Estimated by a model fitted to DFT

At the ML-hybrid DFT (HSE06) level, the complex formed by substitutional Sn on the Al site and substitutional Sn on the Al site in sapphire (aluminum oxide) (remark: shallow levels aren't counted) shows a transition level (0/−2) above Ev of 6.24 eV.